Surrogate-model predictions

ML-predicted DFT-HSE06 run on anatase (TiO₂), fluorine–zirconium defect pair (Fᵢ–Zr_Ti) finished: pairing energy (> 0 is attractive) for (Zr_Ti-Fᵢ)• formed from Zr_Ti× + Fᵢ• = 0.11 eV
ML-estimated DFT-HSE06 run on alpha-quartz GeO₂, silicon–molybdenum defect pair (Si_Ge–Mo_Ge) finished: pairing energy (> 0 is attractive) for (Mo_Ge-Si_Ge)• formed from Mo_Ge• + Si_Ge× = 0.1 eV
ML-DFT-HSE06 run on 2H-MoS₂ [P6₃/mmc], potassium–carbon defect pair (Kᵢ–Cᵢ) finished: pairing energy (> 0 is attractive) for (Cᵢ-Kᵢ)•• formed from Cᵢ• + Kᵢ• = -0.06 eV
ML-predicted DFT-HSE06 run on tetragonal SnO, chlorine–chlorine defect pair (Cl_O–Cl_O) finished: pairing energy (> 0 is attractive) for (Cl_O-Cl_O)•• formed from Cl_O• + Cl_O• = -0.13 eV
ML-estimated DFT-HSE06 run on 2H-AlN, silicon–germanium defect pair (Si_N–Ge_Al) finished: pairing energy (> 0 is attractive) for (Ge_Al-Si_N)• formed from Ge_Al• + Si_N× = 0.85 eV
surrogate DFT-HSE06 run on rutile SnO2 [P42/mnm], Ta on Sn's site next to interstitial N finished: pairing energy (> 0 is attractive) for neutral pair from neutral constituents = 1.53 eV
ML-DFT-HSE06 run on diamond cubic Si, cobalt–cobalt defect pair (Coᵢ–Coᵢ) finished: pairing energy (> 0 is attractive) for Fermi level at the conduction band minimum = 0.52 eV
estimated DFT-HSE06 run on h-BN [P63/mmc], Hf on B's site next to O on N's site finished: pairing energy (> 0 is attractive) for (Hf_B-O_N)′ formed from Hf_B′ + O_N× = 2.76 eV